Neural-network predictions for possibly hypothetical materials (not simulated directly)

ML-r²SCAN run on Ni₃ZnW₂ intermetallic [P6/mmm] finished: imaginary part of the interband dielectric function at 0.5 eV = 70
ML-r²SCAN run on Sc4Ru3Al [R-3m] finished: imaginary part of the interband dielectric function at 0.5 eV = 82
ML-r²SCAN run on BaPt2ZnIn [I-4m2] finished: imaginary part of the interband dielectric function at 0.5 eV = 49
ML-r²SCAN run on ZrIr₄ intermetallic [Imma] finished: imaginary part of the interband dielectric function at 0.5 eV = 106